Estimates from a network trained on simulations (not simulated directly):

Q: What does ML-HSE06 give for an interstitial H atom in triclinic NbSe<sub>2</sub>I<sub>2</sub> in P-1 (remark: further charges may be stable)?
A: The transition level above valence band (0/-1) is 0.74 eV.

Task: estimate the ML-r²SCAN result for CsV2I6 in P-31m.
Answer: estimated band gap 0.00 eV

Task: estimate the ML-r²SCAN result for orthorhombic Sc<sub>2</sub>Ti<sub>5</sub>Al<sub>2</sub>InFe<sub>6</sub> in Immm.
Answer: plasma frequency 2.10 eV

Q: What does ML-r²SCAN with HSE06 band edges give for a substitutional F impurity at the O site in monoclinic ZrTiO<sub>4</sub> in P2/c (Δμ at the growth limit of lowest defect ΔH<sub>f</sub>) (remark: further charges may be stable)?
A: The formation energy with Fermi level in mid gap is -1.20 eV.

Q: What does ML-r²SCAN give for Co3Ti on amorphous HfSiO4 (remark: a learned potential made the glass; this method failed a lab check)?
A: The effective work function is 4.26 eV.

Q: What does ML-r²SCAN+rVV10 with HSE06 band edges give for NiAl(110) on TiO2-ended SrTiO3(001) (cubic perovskite structure)?
A: The electron barrier is 0.16 eV.

Task: estimate the ML-r²SCAN result for the (10-10) surface of GeSe2 in P3121.
Answer: surface energy 0.30 J/m²

Task: estimate the ML-r²SCAN result for Mg7Ag12Ga in R3m.
Answer: bulk modulus 77 GPa

Q: What does ML-r²SCAN with HSE06 band edges give for a MgIn contact on ZnO (000-1) (remark: this method failed a lab check)?
A: The electron barrier is -0.07 eV.

Task: estimate the ML-r²SCAN result for a-Si-Ta-Al-O (cation ratio Si:Ta:Al = 74:13:13) (remark: a learned potential made the glass).
Answer: formation energy -2.93 eV/atom

Q: What does ML-r²SCAN with HSE06's shift give for a-Si-K-P-O (cation ratio Si:K:P = 67:22:11) (remark: a learned potential made the glass; this method failed a lab check)?
A: The estimated Tauc gap is 6.77 eV.

Task: estimate the ML-r²SCAN+rVV10 result for rhombohedral MgPdF<sub>6</sub> in R-3.
Answer: formation energy -2.37 eV per atom

Task: estimate the ML-r²SCAN+rVV10 result for amorphous Ta72Fe15Zr13 oxide (remark: a learned potential made the glass).
Answer: Young's modulus 95 GPa

Q: What does ML-r²SCAN give for TaMo2Pd8Rh4 in Fdd2?
A: The shear modulus is 92 GPa.

Q: What does ML-r²SCAN give for rhombohedral Mo<sub>6</sub>SbZn<sub>3</sub>N<sub>2</sub> in R32?
A: The bulk modulus is 222 GPa.

Q: What does ML-r²SCAN+rVV10 with HSE06 band edges give for Fm-3m LiF(100) on Pm-3m RbCaF3(100)?
A: The valence offset (film less substrate) is -0.12 eV.

Q: What does ML-r²SCAN give for rhombohedral Li<sub>2</sub>Sb<sub>14</sub>H<sub>4</sub>Os<sub>7</sub>Pt in R3m?
A: The static dielectric constant is 33.2.

Task: estimate the ML model of a dielectric-dependent hybrid + spin-orbit coupling result for the junction between β-Al<sub>0.5</sub>In<sub>0.25</sub>Ga<sub>1.25</sub>O<sub>3</sub> and β-Ga<sub>0.5</sub>Al<sub>1.5</sub>O<sub>3</sub>, strained to β-Ga<sub>2</sub>O<sub>3</sub> (001) (remark: this method failed a lab check).
Answer: electron barrier from the first layer into the second 1.07 eV

Q: What does an ML model of a dielectric-dependent hybrid + spin-orbit coupling give for β-In0.5Ga1.5O3/β-In0.25Ga1.75O3 on β-Al0.5Ga1.5O3(001) (remark: this method failed a lab check)?
A: The hole barrier from the first layer into the second is 0.13 eV.

Q: What does ML-HSE06 + spin-orbit coupling give for the junction between In<sub>0.0625</sub>Al<sub>0.5</sub>Ga<sub>0.4375</sub>As and Ga<sub>0.5625</sub>In<sub>0.4375</sub>P, strained to GaAs (001) (remark: this method failed a lab check)?
A: The electron barrier from the first layer into the second is -0.16 eV.

Task: estimate the ML-r²SCAN+rVV10 result for the Bi (0001)/HfSi<sub>2</sub> (101) interface (remark: this method failed a lab check).
Answer: work of separation 0.80 J/m²

Q: What does ML-r²SCAN give for CdSiN2 in I-42d?
A: The shear modulus is 98 GPa.

Task: estimate the ML model of a learned potential result for a-Si-Sc-O (cation ratio Si:Sc = 64:36).
Answer: density 2.67 g/cm³

Task: estimate the ML-DD-RSH-CAM result for interstitial H in Ca3WO6 in R-3 (remark: further charges may be stable).
Answer: transition level above valence band (+1/0) 4.84 eV